Surrogate-model predictions for materials that may not exist.

At the ML-r2SCAN+rVV10 with HSE06 band edges level, F-43m CdSe(100) on R-3c TeO3(12-32) shows a band offset VBM(CdSe) − VBM(TeO3) of 2.35 eV.
According to ML-r2SCAN+rVV10, the (100) surface of SrBeSe2 (P21/c) has a surface energy γ of 0.49 J/m².
According to ML-r2SCAN+rVV10, InZnPd (#63) has a predicted bandgap energy of 0.00 eV.
At the ML-r2SCAN+rVV10 with HSE06 band edges level, Pt3Sn (111) on Sb2O3 (100) shows a Schottky barrier to the conduction band of 1.50 eV.
According to ML-r²SCAN, Ce3Cu3Sb4 (I-43d) (temperature: 300) has an average lattice thermal conductivity κ_L at room temperature without isotope scattering (Boltzmann transport equation, r2SCAN) of 2.70 W/(m·K).
According to ML-GGA-PBEsol, Rh12Sr2Si7 (#174) has an electron-phonon resistivity at 300 K of 81 μΩ cm.
At the ML-r²SCAN level, Tl2Cu2ZrS4 (C2/m) shows an ε_∞ of 10.2.
At the ML-r2SCAN+rVV10 level, RbTmS2 (0001) with a hexagonal Co (0001) overlayer (remark: this method failed a lab check) shows a work of interfacial separation of 0.40 J/m².